{"compound": "Au2Zn8Sn", "space_group": "C2/m", "method": "ML-r2SCAN", "intraband plasma frequency [eV]": 6.46}
{"compound": "lead scandium antimonate (Pb₂ScSbO₆)", "space_group": "C2/c, monoclinic", "system": "(101̄) facet", "method": "ML-r2SCAN", "VBM depth below vacuum [eV]": 5.63}
{"compound": "cubic AgSbF₆ (110) with a monoclinic Sr₂B₂O₅ (100) overlayer", "method": "ML-r²SCAN+rVV10 with HSE06 band edges", "VBO (Sr₂B₂O₅ − AgSbF₆) [eV]": 0.98}
{"compound": "Li₄Hf₇ZrIrO₂₀", "space_group": "P4̄2m, tetragonal", "method": "ML-r2SCAN", "ΔEf [eV atom⁻¹]": -3.20}
{"compound": "cubic KCl (100)/rhombohedral Bi (011̄2) interface", "method": "ML-r²SCAN+rVV10", "remark": "this method failed a lab check", "work of separation per unit area [J/m2]": 0.26}
{"compound": "FeNbSe2", "space_group": "P-3m1", "method": "ML-r²SCAN, from the Fermi surface", "directionally averaged Drude plasma energy [eV]": 2.43}
{"compound": "amorphous La63Hf37 oxide", "method": "ML-r²SCAN with HSE06's shift", "remark": "a learned potential made the glass; this method failed a lab check", "estimated Tauc band gap [eV]": 5.29}
{"compound": "NaLiGaBO₄", "space_group": "P2₁/c, monoclinic", "method": "ML-HSE06", "estimated band-gap energy [eV]": 5.77}
{"compound": "Yb3Ge5 on GaN(000-1)", "method": "ML-r²SCAN with HSE06 band edges", "remark": "this method failed a lab check", "φBn [eV]": 1.16}
{"compound": "Cr2GeO5", "space_group": "I41/amd", "system": "(001) surface", "method": "ML-r²SCAN+U", "VBM depth below vacuum [eV]": 5.96}
{"compound": "crystalline Zn on an amorphous Al₂O₃ substrate", "method": "ML-r2SCAN", "remark": "a learned potential made the glass", "unrelaxed work of separation [J/m2]": 0.62}
{"compound": "Sb (0001)/single-layer WSi₂N₄", "method": "ML-r²SCAN+rVV10", "unrelaxed work of separation W_sep [J/m2]": 0.25}
{"compound": "ZrIn₁₄As₁₅", "space_group": "I4̄, tetragonal", "method": "ML-HSE06", "estimated band-gap energy [eV]": 0.00}
{"compound": "Sc2Al4Cd2Sb3N2", "space_group": "P1", "system": "(010) surface", "method": "ML-r2SCAN", "γ_surf [J/m2]": 0.50}
{"compound": "BaAl2O(BO3)2", "space_group": "R32", "system": "Ni on Al's site", "method": "ML-HSE06", "remark": "further charges may be stable", "donor level (+/0) above Ev [eV]": 0.18}
{"compound": "YZn₃Ge₈Pt₁₀Au₂", "space_group": "P31m, trigonal", "method": "ML-r2SCAN", "ΔEf [eV atom⁻¹]": -0.50}